A fitted model's guesses for possibly hypothetical materials (not simulated directly):

Q: What does ML-r2SCAN give for the point defect V_O (q = 0) in ZnIrNbO₆ (P4₂nm) (O-rich regime)?
A: The E_form is 2.7 eV.

Task: estimate the ML-r2SCAN result for a neutral N vacancy in Sc3Hf5N8 (R-3m) (N-rich).
Answer: E_form 4.0 eV

Q: What does ML-r2SCAN give for the point defect V_Ti (q = 0) in Ti₂₁Re₂₁Sn₂₂ (Imma) (Ti-rich regime)?
A: The E_form is 0.7 eV.

Task: estimate the ML-r2SCAN result for the point defect V_Sr (q = 0) in SrRh₆Si₃Sb (P6̄m2) (Sr-rich regime).
Answer: E_form 3.3 eV

Q: What does ML-r2SCAN give for the point defect V_N (q = 0) in ZnRuN₂ (I4̄2d) (N-rich regime)?
A: The E_form is 0.6 eV.

Q: What does ML-r2SCAN give for the point defect V_B (q = 0) in barium pyroborate (P1̄) (B-rich regime)?
A: The E_form is 8.5 eV.

Task: estimate the ML-r2SCAN result for the point defect V_O (q = 0) in tetragonal lithium iodate (O-rich regime).
Answer: E_form 1.8 eV

Q: What does ML-r2SCAN give for a neutral Sn vacancy in La2Sn3Bi5 (Cmmm) (Sn-rich)?
A: The E_form is 0.2 eV.

Task: estimate the ML-r2SCAN+U result for the point defect Vac_O (q = 0) in MnV₂SnO₇ (P1̄) (O-rich regime).
Answer: E_form 3.8 eV

Q: What does ML-r2SCAN give for a neutral Y vacancy in PrY3Zn2 (P4/mmm) (Y-rich)?
A: The E_form is 1.9 eV.

Task: estimate the ML-r2SCAN result for the point defect V_Rh (q = 0) in Li₃Mn₃Rh₈ (C2/c) (Rh-rich regime).
Answer: E_form 1.2 eV

Q: What does ML-r2SCAN give for the point defect V_Zn (q = 0) in Ag₂ZnGeS₄ (Pmn2₁) (Zn-rich regime)?
A: The E_form is 3.1 eV.

Task: estimate the ML-r2SCAN result for the point defect V_Ni (q = 0) in Ni₂Mg (Pnma) (Ni-rich regime).
Answer: E_form 0.9 eV

Q: What does ML-r2SCAN give for the point defect V_O (q = 0) in La₄AsP₃O₁₆ (P2₁/c) (O-rich regime)?
A: The E_form is 2.8 eV.

Task: estimate the ML-r2SCAN result for the point defect V_O (q = 0) in Bi₆CrNb₃O₁₈ (P1) (O-rich regime).
Answer: E_form 3.8 eV

Q: What does ML-r2SCAN give for the point defect Vac_Ir (q = 0) in IrV₂O₇ (P4̄2c) (Ir-rich regime)?
A: The E_form is 5.1 eV.

Q: What does ML-r2SCAN+rVV10 give for the point defect V_Ge (q = 0) in Sc₂GeSe₅ (C2/c) (Ge-rich regime)?
A: The E_form is 2.5 eV.

Q: What does ML-r2SCAN+rVV10 give for the point defect V_S (q = 0) in BiSb₃S₆ (R3̄m) (S-rich regime)?
A: The E_form is 1.4 eV.

Task: estimate the ML-r2SCAN result for the point defect V_Au (q = 0) in AuAlSeS (R3m) (Au-rich regime).
Answer: E_form 0.5 eV

Task: estimate the ML-r2SCAN+rVV10 result for the point defect Vac_Ti (q = 0) in NaTi₃VO₃ (R3m) (Ti-rich regime).
Answer: E_form 2.0 eV

Q: What does ML-r2SCAN give for the point defect V_Au (q = 0) in ZnAu₂O₄ (Fd3̄m) (Au-rich regime)?
A: The E_form is 3.3 eV.

Q: What does ML-r2SCAN give for the point defect V_Ir (q = 0) in Sc₂RhIr (P4/mmm) (Ir-rich regime)?
A: The E_form is 2.1 eV.

Q: What does ML-r2SCAN give for the point defect V_Fe (q = 0) in ScFeSi₂ (Cmcm) (Fe-rich regime)?
A: The E_form is 1.4 eV.

Q: What does ML-r2SCAN give for a neutral Sr vacancy in Sr3HfSe4 (P-43m) (Sr-rich)?
A: The E_form is 0.7 eV.